Machine-learning estimates for possibly hypothetical materials (not first-principles results).

When an oxygen interstitial in ZnWO4 (No. 88) is calculated with ML-HSE06 (remark: further charges may be stable), the (+/0) defect level above the top of the valence band is 1.24 eV.
When NaYUS4(121) surface (No. 74) is calculated with ML-r2SCAN+rVV10, the valence band maximum below the vacuum level is 4.63 eV.
We ran ML-r2SCAN on Cu6PtSn(321) surface (No. 200) and found that its workfunction is 4.55 eV.
We ran ML-r2SCAN on Ti3CRhIrAl3 (P-6) and found that its G-modulus is 91 GPa.
We ran ML-r2SCAN+rVV10 on Ge and Te on each other's sites in ordered GeTe0.875S0.125 (No. 160) (charge: 0) and found that its E_f (close antisite pair) is 1.24 eV.
When the (331) surface of TaMnCo4 (F-43m) is calculated with ML-r2SCAN, the workfunction is 4.36 eV.
We ran ML-r2SCAN+rVV10 on BL TaTe2Cl2 (remark: this method failed a lab check) and found that its separation energy per unit area is 0.250 J/m^2.
When TaCr2Se2S4 (P3m1) is calculated with ML-r2SCAN+rVV10, the heat of formation is -0.84 eV atom⁻¹.
When Na2PSe2S(100) surface (No. 12) (from the bulk band edges) is calculated with ML-r2SCAN+rVV10, the valence band maximum below the vacuum level is 5.23 eV.
We ran ML-r2SCAN+rVV10 on NaPoAsCl3F5 (C2/c) (remark: without LO-TO splitting) and found that its maximum zone-center phonon frequency (no LO-TO splitting) is 573 cm⁻¹.
When the (311) surface of TaWReAl (F-43m) is calculated with ML-r2SCAN, the specific surface energy is 2.86 J/m^2.
When ScIr4In3 (No. 123) is calculated with ML-r2SCAN, the plasma energy is 4.01 eV.
When MnAs2(111) surface (No. 205) is calculated with ML-r2SCAN+D4, the specific surface energy is 0.89 J/m^2.
When HfRuZn4 (No. 216) is calculated with ML-r2SCAN, the effective mass of electrons is 1.15 m0.
We ran ML-r2SCAN with hybrid band edges on a-Tm0.7La0.3O1.29N0.14/4H-SiC (remark: a learned potential made the glass; this method failed a lab check; 4f levels left out) and found that its conduction-edge offset (barrier for electrons) is 0.09 eV.
We ran ML-r2SCAN on Ba2Sr2Nb2MoO12 (No. 15) (remark: without LO-TO splitting) and found that its maximum zone-center phonon frequency (no LO-TO splitting) is 893 cm⁻¹.
When amorphous 54.2SiO2-41.7MgO-4.2B2O3 (mol%) is calculated with ML-r2SCAN+rVV10 (remark: a learned potential made the glass), the density ρ is 2.61 g/cm3.
When Li and Th on each other's sites in Li2Th(PaO4)2 (No. 15) (charge: 0) is calculated with ML-r2SCAN, the E_f (close antisite pair) is 1.71 eV.
We ran an ML model of a learned potential on a-Si0.49Y0.38Sr0.13O1.264N0.277 and found that its density ρ is 3.93 g/cm3.
We ran ML-r2SCAN on La2PtSi3 (No. 69) and found that its plasma energy is 2.75 eV.
We ran ML-r2SCAN on a CaSn3/BeTe(110) stack and found that its interfacial energy σ is -0.41 J/m^2.
When BiAlSe3 (No. 160) is calculated with ML-r2SCAN and r2SCAN+rVV10, the static ε_r is 29.4.
When MnNiMo4O10 (No. 8) is calculated with ML-r2SCAN+U, the effective mass of electrons is 11.3 m0.
We ran ML-r2SCAN on Zr3AlMo3As2 (No. 44) and found that its G-modulus is 86 GPa.
When manganese incorporated on the niobium sublattice in orthorhombic CaBi2Nb2O9 is calculated with ML-HSE06 (remark: further charges may be stable), the (0/-) defect level above the top of the valence band is 0.69 eV.
We ran ML-r2SCAN+rVV10 with HSE06 band edges on tungsten incorporated on the antimony sublattice in CdSiSb2 (No. 87) (remark: further charges may be stable) and found that its (+/0) defect level above the top of the valence band is 0.18 eV.
We ran ML-r2SCAN on the a-ZrO2/largely disordered Sc3Co interface, with 2 O/nm² at the interface (remark: a learned potential made the glass; this method failed a lab check) and found that its WF_eff is 3.48 eV.
We ran ML-r2SCAN on Mg2Pd2InGa (Pmc21) and found that its plasma energy is 5.48 eV.
When AgSn12Au16As3 (No. 1) is calculated with ML-r2SCAN, the G-modulus is 17.5 GPa.
We ran ML-r2SCAN on a neutral Hg vacancy in Hg2Au4Ga3In (P-4m2) (Hg-rich) and found that its formation energy E_f is 0.30 eV.
When LiAg3Ti2Se6 (No. 157) is calculated with ML-r2SCAN+rVV10, the heat of formation is -0.83 eV atom⁻¹.
We ran ML-r2SCAN on Nb78Hf22 metallic glass (remark: a learned potential made the glass) and found that its density ρ is 9.57 g/cm3.